| Formula | Symmetry | Case | Functional | Result |
|---|---|---|---|---|
| GaBiTe3 | Cc | (110) surface, from the bulk band edges | ML-r2SCAN+rVV10 | ionization potential 5.1 eV |
| ZnSnAs2(110)/YPO4(110) | - | - | ML-r2SCAN+rVV10 with HSE06 band edges | valence offset (film less substrate) 4.2 eV |